| Formula | Symmetry | System | Functional | Remark | Result |
|---|---|---|---|---|---|
| Cs2LiBiF6 | Fm-3m | - | ML-r²SCAN | - | static k value 12.4 |
| interface of In0.6875Ga0.3125As with In0.0625Al0.875Ga0.0625Sb, pseudomorphic on GaSb(001) | - | - | ML-HSE06 + SOC | this method failed a lab check | valence band offset Ev(In0.6875Ga0.3125As) − Ev(In0.0625Al0.875Ga0.0625Sb) -0.16 eV |
| Wadsley–Roth Nb9VO25 | - | - | ML-r2SCAN+U | - | static k value 55.9 |
| Pt3Ge | C2/m | paired Pt-on-Ge and Ge-on-Pt antisites, charge: 0 | ML-r²SCAN | - | formation energy of a pair of neighbouring anti-site defects 1.36 eV |
| C (001) (diamond structure)–W (110) interface | - | - | ML-r2SCAN+rVV10 with HSE06 band edges | - | n-type Schottky barrier 4.23 eV |
| CsAuAl2S4 | P-3m1 | - | ML-r2SCAN+rVV10 | - | estimated bandgap energy 2.11 eV |
| Cr2C | P21/m | - | ML-r2SCAN+rVV10 | - | estimated bandgap energy 0.00 eV |
| Nd2AgIn | P4/mmm | - | ML-r²SCAN | - | compression modulus 58 GPa |